Machine-learning estimates, not calculations

formula	theory	remark	work of separation [J/m²]
LaYO3 (110) with a Pd2B (101) overlayer	ML-r²SCAN+rVV10	this method failed a lab check: work of separation	1.15
MgTe2 (110) with an AgCd2GaS4 (100) overlayer	ML-r²SCAN+rVV10	-	0.64
LiZn (110) with a CuAl2 (110) overlayer	ML-r²SCAN+rVV10	-	2.08
Pm-3m TmTl(100) on P4/mmm SrNb4O6(001)	ML-r²SCAN+rVV10	-	2.26
PtAl (110) with a SrMg (100) overlayer	ML-r²SCAN+rVV10	-	2.98
P63/mmc Ti3SiC2(0001) on Fm-3m DyH2(111)	ML-r²SCAN+rVV10	-	2.67
AlSb (110) with a RbLaSe2 (10-14) overlayer	ML-r²SCAN+rVV10	-	0.49
P63/mmc GaSe(0001) on F-43m GaN(110)	ML-r²SCAN+rVV10	-	0.38